These calculated values have been blurred a little, so none is exact

compound  symmetry  case  theory  transition level above valence band (0/-2) [eV]
monoclinic HfO2  P21/c  Y on Hf's site next to interstitial Cu  approximate HSE06  4.71